# Values estimated by a neural network (not simulated directly)

- H4Li4Rh (I4/m), (101) face: ML-r2SCAN work function 2.41 eV